Estimates, from a fitted model

Columns: ML-estimated rigidity [gigapascals]; ML-estimated coefficient of thermal conductivity [W/m·K]; ML-estimated average volume per atom [Å³]; ML-estimated Debye temperature [K]; ML-estimated bulk modulus [GPa]
Ir2Nb: 163 23.0 15.27 370 313
As4GdRbS12: 10.5 1.17 25.6 200 20.1
Rb0.22Cs1.78PdC2: 11.8 1.75 29.1 160 28.7
Al3O8Pb2Tb (Pn-3m): 39.2 2.19 15.14 340 74
C0.9975Cu0.0025: 524 1768 5.74 2200 435
AlSn0.388Sb0.582 (Fm-3m): 21.4 34.7 24.4 230 54
NiOTa2: 101 11.2 13.06 320 250
Sc6GeSiN4: 107 17.8 13.91 640 150